Surrogate-model predictions

With ML-predicted HSE06, we obtain for a Cr atom at an interstitial site next to interstitial O in 3C-SiC a binding energy of the pair in charge state 0 of 0.94 eV.

Calculations on a single B atom replacing Al and Sn at a site normally held by Al on neighbouring sites in alpha-Al2O3 with ML-predicted HSE06 yield a binding energy of the -1 complex of 1 eV.

Calculations on a vacancy left by a missing O atom with the W-on-Hf substitution as its nearest neighbour in HfO2 (Pca21) with ML-estimated HSE06 yield a reaction energy gain for W_Hf(0) + v_O(+1) → W_Hf–v_O(+1) of 0.71 eV.